Surrogate-model predictions

ML-predicted HSE run on α-Al₂O₃, Cr–O complex (Crᵢ–Oᵢ) (remark: shallow levels aren't counted) finished: (0/−1) charge transition level above the VBM = 4.69 eV
estimated HSE run on baddeleyite-type HfO₂, Be–K complex (Be_{Hf}–Kᵢ) (remark: shallow levels aren't counted) finished: (+2/+1) charge transition level above the VBM = 0.42 eV
estimated HSE run on 4H-SiC (P63mc), N on C's site next to interstitial Cu (remark: shallow levels aren't counted) finished: (+2/0) charge transition level above the VBM = 1.9 eV
ML-estimated HSE run on monoclinic Ga₂O₃, C–Nb complex (C_{O}–Nb_{Ga}) (remark: shallow levels aren't counted) finished: (+1/0) charge transition level above the VBM = 2.6 eV
estimated HSE run on InP, vacancy–Cl complex (Vac_{In}–Clᵢ) (remark: shallow levels aren't counted) finished: (−1/−2) charge transition level above the VBM = 0.93 eV
surrogate HSE run on CaF2 (Fm-3m), Cu on Ca's site next to P on Ca's site (remark: shallow levels aren't counted) finished: (+2/0) charge transition level above the VBM = 3.68 eV
ML-estimated HSE run on ZnO, Hf–Zn complex (Hf_{Zn}–Znᵢ) (remark: shallow levels aren't counted) finished: (+4/+2) charge transition level above the VBM = 2 eV
ML-predicted HSE run on monoclinic ZrO2 (P21/c), interstitial C next to interstitial H (remark: shallow levels aren't counted) finished: (+1/−1) charge transition level above the VBM = 3.18 eV
estimated HSE run on wurtzite AlN (P63mc), Sb on Al's site next to Y on Al's site (remark: shallow levels aren't counted) finished: (−1/−2) charge transition level above the VBM = 5.29 eV
ML-estimated HSE run on zircon (ZrSiO₄), S–Zn complex (S_{O}–Zn_{Si}) (remark: shallow levels aren't counted) finished: (0/−2) charge transition level above the VBM = 2.71 eV
surrogate HSE run on A-La₂O₃, Ta–H complex (Ta_{La}–Hᵢ) (remark: shallow levels aren't counted) finished: (0/−1) charge transition level above the VBM = 4.71 eV
ML-estimated HSE run on GaN, Be–La complex (Be_{Ga}–La_{Ga}) (remark: shallow levels aren't counted) finished: (+1/0) charge transition level above the VBM = 0.37 eV
estimated HSE run on monoclinic HfZrO₄ (Pc), Mg–Si complex (Mg_{Hf}–Si_{O}), chemically ordered alloy (remark: shallow levels aren't counted) finished: (−2/−4) charge transition level above the VBM = 3.98 eV
ML-HSE run on monoclinic InGaZnO₄ (P2/m), Mg–P complex (Mg_{Zn}–P_{O}), chemically ordered alloy (remark: shallow levels aren't counted) finished: (0/−1) charge transition level above the VBM = 2.13 eV
ML-HSE run on quartz (SiO₂) (P3₂21), Ca–Se complex (Ca_{Si}–Se_{O}) (remark: shallow levels aren't counted) finished: (−1/−2) charge transition level above the VBM = 4.78 eV
surrogate HSE run on beta-Si3N4 (P63/m), Al on Si's site next to As on N's site (remark: shallow levels aren't counted) finished: (0/−1) charge transition level above the VBM = 2.14 eV
estimated HSE run on h-BN (P6₃/mmc), As–In complex (As_{B}–In_{B}) (remark: shallow levels aren't counted) finished: (0/−1) charge transition level above the VBM = 4.79 eV
ML-estimated HSE run on zinc-blende GaAs (F-43m), As on Ga's site next to Sn on Ga's site (remark: shallow levels aren't counted) finished: (+3/+2) charge transition level above the VBM = 0.16 eV
estimated HSE run on tetragonal rutile SnO₂, N–Zr complex (N_{O}–Zr_{Sn}) (remark: shallow levels aren't counted) finished: (+5/+4) charge transition level above the VBM = 0.59 eV
estimated HSE run on GaP, complex formed by a Ga vacancy defect and interstitial vanadium (remark: shallow levels aren't counted) finished: (+1/0) charge transition level above the VBM = 0.29 eV
ML-predicted HSE run on zincblende SiGe (F-43m), B–S complex (B_{Si}–S_{Si}), chemically ordered alloy (remark: shallow levels aren't counted) finished: (+1/0) charge transition level above the VBM = 0.68 eV
estimated HSE run on rhombohedral LaAlO₃, Ca–In complex (Ca_{La}–In_{La}) (remark: shallow levels aren't counted) finished: (+1/0) charge transition level above the VBM = 0.33 eV
ML-predicted HSE run on bixbyite In₂O₃ (Ia-3), Sn–N complex (Sn_{In}–Nᵢ) (remark: shallow levels aren't counted) finished: (+3/+2) charge transition level above the VBM = 0.91 eV
ML-HSE run on diamond cubic Si (Fd-3m), interstitial Co next to interstitial Co (remark: shallow levels aren't counted) finished: (+1/0) charge transition level above the VBM = 0.77 eV